Q: What does ML-r²SCAN give for Ag5NbS4F2 in Amm2?
A: The predicted rate of change of the minimum vertical gap with the natural logarithm of volume is 0.53 eV.

Q: What does ML-r2SCAN+rVV10 with HSE06 band edges give for Fm-3m CsF(100) on P42/mnm MgTa2O6(100)?
A: The CBO (CsF relative to MgTa<sub>2</sub>O<sub>6</sub>) is 3.91 eV.

Task: estimate the ML-r²SCAN result for Ti<sub>3</sub>Si<sub>2</sub>Ga in #123.
Answer: L* (CIELAB colour) 75.5

Task: estimate the ML-r²SCAN result for TiSc<sub>3</sub>O<sub>6</sub> in #146.
Answer: linear pressure coefficient of E<sub>g</sub> -10 meV/GPa